Rough figures, taken from calculations and perturbed at random

{"compound": "o-HfO2", "space_group": "Pca21", "system": "Al on Hf's site next to Al on Hf's site", "method": "approximate HSE06", "remark": "the host may rearrange around Al_Hf–Al_Hf(0); the host may rearrange around Al_Hf(+1)", "complex binding energy with E_F at the host's own trapped hole's level [eV]": 1.33}